Machine-learning estimates, not calculations

| Crystal | Case | Method | Remark | Result |
|---|---|---|---|---|
| m-hafnium dioxide | sodium-on-hafnium substitution neighboring the hydrogen interstitial | estimated HSE | shallow levels aren't counted | (-2/-4) CTL above the VBM 4.88 eV |
| diamond cubic elemental silicon | substitutional silver neighboring substitutional platinum | ML-HSE | shallow levels aren't counted | (0/-1) CTL above the VBM 0.62 eV |